Neural-network predictions (not first-principles results)

Within ML-r²SCAN+rVV10, In3AlSi4Te4 [P-1] is found to have a G of 17.4 GPa.
amorphous Ge23Te56Se21 was studied in ML-r²SCAN+rVV10 (remark: a learned potential made the glass), where its volumetric mass density equals 5.10 g/cm3.
Within ML-r²SCAN, a crystalline Nb3MoC4/Al2O3 stack (remark: a learned potential made the glass) is found to have an unrelaxed interfacial separation energy per unit area of 1.07 J m⁻².
Nb2AcRbO7 [P4/mmm] was studied in ML-r²SCAN, where its electron band mass equals 0.50 m_e.
an Al0.75Ga0.25As0.75Sb0.25/In0.625Al0.375As0.4375P0.5625 heterostructure (substrate: GaAs(001)) was studied in ML-HSE06 + spin-orbit coupling (remark: this method failed a lab check), where its conduction band offset Ec(In0.625Al0.375As0.4375P0.5625) − Ec(Al0.75Ga0.25As0.75Sb0.25) equals -0.03 eV.
AlCoCuS4 [Imma] was studied in ML-r²SCAN, where its B0 equals 107 GPa.
Within ML-r²SCAN, FeBa3O4F [I4/mcm] is found to have a total (electronic + ionic) dielectric constant of 23.0.
Within ML-r²SCAN, Mg5SnSe6 [C2/m] is found to have a total (electronic + ionic) dielectric constant of 32.4.
Within ML-r²SCAN+rVV10, Sr2SiF4 [Imm2] is found to have a formation energy from the elements of -3.39 eV atom⁻¹.
Tellurium on the nitrogen site (Te_N) in Sc3ONS2 [P21/c] (in the growth that favours it most) was studied in ML-r²SCAN with HSE06 band edges (remark: further charges may be stable), where its formation energy with the Fermi level at midgap equals 2.48 eV.
Pb on GaAs(001) was studied in ML-r²SCAN, where its interfacial energy σ equals 0.59 J m⁻².
hexagonal Ti2InN(0001) on an orthorhombic Al2TiO5(010) substrate was studied in ML-r²SCAN+rVV10 with HSE06 band edges (remark: this method failed a lab check), where its electron barrier height equals 0.47 eV.
Within ML-r²SCAN+rVV10, amorphous Ge10Se42P48 (remark: a learned potential made the glass) is found to have a formation energy of -0.01 eV atom⁻¹.
Within ML-r²SCAN+rVV10, ZnMgSi2As4 [I-4] is found to have a predicted band-gap energy of 1.42 eV.
Within ML-r²SCAN+rVV10, Mo2W3O15 [Cc] is found to have an electron band mass of 1.57 m_e.
the Mo2Y2C3(11-20) surface [P63/mmc] was studied in ML-r²SCAN, where its WF equals 3.37 eV.